Estimated by a model fitted to DFT

surrogate r2SCAN+rVV10 run on Zr(0001)/ZrSi2(001) (C49 type) interface (remark: this method has passed no lab check, and failed one on pairs that react) finished: ideal work of separation (W_sep) = 3.91 J m⁻²
surrogate r2SCAN+rVV10 run on Ca(111)/YF3(111) (β-YF3 type) interface (remark: this method failed a lab check: a work of adhesion's change between two substrates) finished: ideal work of separation (W_sep) = 0.93 J m⁻²
surrogate r2SCAN+rVV10 run on Fm-3m Pt(111)/Pm-3m MgAu(111) interface finished: separation work = 2.92 J m⁻²
surrogate r2SCAN+rVV10 run on Pm-3m HoHg(111)/P63/mmc Ti2GaC(0001) interface finished: separation work = 3.07 J m⁻²
surrogate r2SCAN+rVV10 run on P63mc MoN(10-10)/Cmc21 BaMgF4(010) interface (remark: this method failed a lab check: work of separation) finished: separation work = 0.67 J m⁻²
surrogate r2SCAN+rVV10 run on Pm-3m MgAg(100) on I-42d CuInSe2(110) (remark: this method failed a lab check: work of separation) finished: separation work = 1.23 J m⁻²
surrogate r2SCAN+rVV10 run on P63/mmc Hf(10-11)/Pm-3m TmTl(100) interface finished: separation work = 2.88 J m⁻²
surrogate r2SCAN+rVV10 run on P-3m1 Sc2C(01-11)/Pnnm CaBr2(100) interface (remark: this method failed a lab check: work of separation) finished: separation work = 0.45 J m⁻²
surrogate r2SCAN+rVV10 run on P63/mmc Mo2GaC(0001)/I41/a BaAu2O4(110) interface (remark: this method failed a lab check: work of separation) finished: separation work = 3.87 J m⁻²
surrogate r2SCAN+rVV10 run on Fm-3m Au(111)/Pm-3n Nb3Pt(111) interface finished: separation work = 3.61 J m⁻²
surrogate r2SCAN+rVV10 run on Cd(0001)/CaMoO4(112) (scheelite type) interface (remark: this method failed a lab check: a work of adhesion's change between two substrates) finished: ideal work of separation (W_sep) = 0.4 J m⁻²
surrogate r2SCAN+rVV10 run on Pnma TiSi(110)/P42/mnm MnF2(110) interface (remark: this method failed a lab check: work of separation) finished: separation work = 1.1 J m⁻²
surrogate r2SCAN+rVV10 run on P-62m Pd2Si(11-21) on P6/mmm TaB2(0001) finished: separation work = 4.02 J m⁻²
surrogate r2SCAN+rVV10 run on Im-3m Nb(100)/P21 Te2O5(100) interface (remark: this method failed a lab check: work of separation) finished: separation work = 4.59 J m⁻²
surrogate r2SCAN+rVV10 run on P21/c Sr2B2O5(100)/I-42d CuAlS2(101) interface finished: separation work = 1.62 J m⁻²
surrogate r2SCAN+rVV10 run on C2/c Cu6Sn5(001)/Pm-3m SrMnO3(110) interface (remark: this method failed a lab check: work of separation) finished: separation work = 1.57 J m⁻²